Neural-network predictions for materials that may not exist (not simulated directly):

Calculations on the CdTe(001)/Au5Sn interface with ML-r2SCAN with HSE06 band edges (remark: this method failed a lab check) yield a Φ_Bn of 0.4 eV. With ML-r2SCAN+rVV10 with HSE06 band edges, we obtain for P-6m2 TaN(10-10) on Ama2 Sr2GeSe4(100) (remark: this method failed a lab check) a Φ_Bn of 2.0 eV.